Estimates, from a fitted model

Columns: ML-estimated bandgap [electron-volts]; ML-estimated Young's modulus E [gigapascals]; ML-estimated incompressibility [GPa]
LuCo2SbO6 is 2.35, 193, 173
BaZn0.4Cd0.6SiS4 is 3.80, 52, 41.2
RuSi0.35Ge0.65 is 0.22, 237, 189
Pb0.2Sn0.8Se is 0.44, 56, 43.6
chromium(II) oxide (CrO) is 2.14, 161, 150
HgBaSiSe4 is 2.71, 40.5, 31.1
Ga0.248Ge0.365Ni0.372Cu0.675O2 is 2.54, 162, 149
Sr4AsIr3O12 is 0.65, 123, 151
LaS3Zn (Pnma) is 2.37, 81, 70
GeS0.79Se1.21 is 2.53, 29.0, 17.5
Zn0.3Mn0.7Ga2Se4 is 2.47, 56, 45.1
potassium thiogallate (KGaS2) is 3.65, 37.4, 31.5
MoGd3Cl3O6 is 3.12, 110, 96
Lu2Cd0.2Zn0.8S4 is 2.66, 80, 78
Cu2GeSe1.9S1.1 is 1.18, 72, 70
S0.7SnSe0.3 is 1.02, 49.2, 36.1